Estimated by a model fitted to DFT

YbPd(111) on top of ilmenite-type CaSnO₃(011̄2); ML-predicted r2SCAN+rVV10 (remark: this method failed a lab check: work of separation); work of separation 1.81 J/m²
HoMg(100) on top of Mo₂N(001); ML-predicted r2SCAN+rVV10; work of separation 3.05 J/m²
Nb₄O₅(201) on top of CaO₂(001); ML-predicted r2SCAN+rVV10 (remark: this method failed a lab check: work of separation); work of separation 3.76 J/m²
Cmc21 Y3GaO6(110) on P3121 AlPO4(10-10); ML-predicted r2SCAN+rVV10; work of separation 1.49 J/m²
BaZrO₃(110) on top of B₂O₃(011̄1); ML-predicted r2SCAN+rVV10; work of separation 1.03 J/m²
NdMg₂(111) on top of SnTe(100); ML-predicted r2SCAN+rVV10 (remark: this method failed a lab check: work of separation); work of separation 1.76 J/m²
LaPd₃(110) on top of WSe₂(0001); ML-predicted r2SCAN+rVV10 (remark: this method failed a lab check: work of separation); work of separation 1.19 J/m²
Cmcm ZrTe5(021) on Pmmn Ag3Sn(100); ML-predicted r2SCAN+rVV10; work of separation 0.65 J/m²
c-BN(100) on top of cubic SrZrO₃(100); ML-predicted r2SCAN+rVV10; work of separation 2.85 J/m²
Nb₃Te₄(101̄0) on top of NdGa₂(0001); ML-predicted r2SCAN+rVV10; work of separation 1.8 J/m²
HfO₂(010) [Pbca] on top of monoclinic BiVO₄(010); ML-predicted r2SCAN+rVV10; work of separation 2.42 J/m²
Ti₂GaN(0001) on top of MgH₂(101); ML-predicted r2SCAN+rVV10 (remark: this method failed a lab check: work of separation); work of separation 2.75 J/m²